ML estimates for possibly hypothetical materials (not calculations).

ML-r²SCAN run on CeRhIn [P-62m] finished: plasmonic quality −ε1/ε2 at 633 nm = 0.02
ML-r²SCAN run on Cr24Fe16Ge5Sb10 [P-3m1] finished: plasmonic quality −ε1/ε2 at 633 nm = 0.01
ML-r²SCAN run on CaLaSi₄ [I-4m2, tetragonal] finished: plasmonic quality −ε1/ε2 at 633 nm = 0.12
ML-r²SCAN run on Ti2SeS2 [C2/c] finished: plasmonic quality −ε1/ε2 at 633 nm = 0.02
ML-r²SCAN run on SrIn2Sn [P-421m] finished: plasmonic quality −ε1/ε2 at 633 nm = 0.22
ML-r²SCAN run on Zr6Cr5Mn [Immm] finished: plasmonic quality −ε1/ε2 at 633 nm = 0.03
ML-r²SCAN run on MgInPd₂Pt₂ [P-3m1, trigonal] finished: plasmonic quality −ε1/ε2 at 633 nm = 0.44
ML-r²SCAN run on Ca₃Sr₂Al [Cmmm, orthorhombic] finished: plasmonic quality −ε1/ε2 at 633 nm = 1.27
ML-r²SCAN run on YGa3Zn8 [P3m1] finished: plasmonic quality −ε1/ε2 at 633 nm = 0.61
ML-r²SCAN run on BaNb₂NiAu₁₀ [Pmmm, orthorhombic] finished: plasmonic quality −ε1/ε2 at 633 nm = 0.15
ML-r2SCAN+rVV10 run on Rh₃GaAs₂ [Pnma, orthorhombic] finished: plasmonic quality −ε1/ε2 at 633 nm = 0.00
ML-r²SCAN run on ScNi₄Ir₂ [I4/mmm, tetragonal] finished: plasmonic quality −ε1/ε2 at 633 nm = 0.25
ML-r²SCAN run on Au₄PdZn₃ [P4/mmm, tetragonal] finished: plasmonic quality −ε1/ε2 at 633 nm = 1.47
ML-r²SCAN run on Ba₄Ni₂In₅ [P2/m, monoclinic] finished: plasmonic quality −ε1/ε2 at 633 nm = 0.38
ML-r²SCAN run on Sr2Cu3Ge [Fmmm] finished: plasmonic quality −ε1/ε2 at 633 nm = 0.68
ML-r²SCAN run on K6AlO3 [P-1] finished: plasmonic quality −ε1/ε2 at 633 nm = 1.10
ML-r²SCAN run on Y₂Rh₄Au₃In [P-4m2, tetragonal] finished: plasmonic quality −ε1/ε2 at 633 nm = 0.19
ML-r²SCAN run on Li₂CdGe [Fm-3m, cubic] finished: plasmonic quality −ε1/ε2 at 633 nm = 0.12
ML-r²SCAN run on Sc₄GaSnC₂ [P-6m2, hexagonal] finished: plasmonic quality −ε1/ε2 at 633 nm = 0.13
ML-r²SCAN run on LaCuSbPd3 [I-4] finished: plasmonic quality −ε1/ε2 at 633 nm = 0.08
ML-r²SCAN run on Zr₈Rh₃Zn [P4/mmm, tetragonal] finished: plasmonic quality −ε1/ε2 at 633 nm = 0.06
ML-r²SCAN run on Mg7In8Ni3Bi5 [P21/m] finished: plasmonic quality −ε1/ε2 at 633 nm = 0.39
ML-r²SCAN run on Y₂ZnRh₄Sn₃ [P-4m2, tetragonal] finished: plasmonic quality −ε1/ε2 at 633 nm = 0.15
ML-r²SCAN run on Sc2NiCo [P4/mmm] finished: plasmonic quality −ε1/ε2 at 633 nm = 0.03
ML-r²SCAN run on Se₅Mo₃ [Cmmm, orthorhombic] finished: plasmonic quality −ε1/ε2 at 633 nm = 0.01
ML-r²SCAN run on Sr2Ni3Ge [R-3m] finished: plasmonic quality −ε1/ε2 at 633 nm = 0.49
ML-r²SCAN run on SrCoPtGa₂ [P4/nmm, tetragonal] finished: plasmonic quality −ε1/ε2 at 633 nm = 0.51
ML-r²SCAN run on RhPd₂Au₃Be₄ [Amm2, orthorhombic] finished: plasmonic quality −ε1/ε2 at 633 nm = 0.41
ML-r²SCAN run on Co₄GaGe [P4/mmm, tetragonal] finished: plasmonic quality −ε1/ε2 at 633 nm = 0.18
ML-r²SCAN run on V₈Ga [I4/mmm, tetragonal] finished: plasmonic quality −ε1/ε2 at 633 nm = 0.08
ML-r²SCAN run on TaNb2Ir9W3 [Cm] finished: plasmonic quality −ε1/ε2 at 633 nm = 0.00
ML-r²SCAN run on Ga₅Cu₆Ni₅SnPt [P-3m1, trigonal] finished: plasmonic quality −ε1/ε2 at 633 nm = 0.31